Estimates, from a fitted model

For each compound: ML-estimated thermal conductivity κ [W/(m K)]; ML-estimated linear thermal expansion coefficient [10⁻⁶/K]; ML-estimated Debye temperature [K]; ML-estimated highest Raman-active frequency [cm^-1]
Mn3Cd1.2Hg0.8O8, 2.5, 7.8, 379, 672
ZnHfO3, 4.9, 7.9, 442, 701
NbCu3Se0.12S3.88, 3.7, 12, 289, 432
Ba0.95Ca0.05Ga4Se7, 0.62, 11, 224, 299
SiAg2Te3, 0.41, 11, 152, 382
Ni3Si2Te6, 5.7, 14, 184, 443
Tm3SbS3, 1.7, 10, 255, 293
Re9AuS12Br4, 1.9, 17, 166, 497